Neural-network predictions for known or invented materials.

ML-r2SCAN run on Bi3PtZn4 in #12 finished: bulk modulus = 57 GPa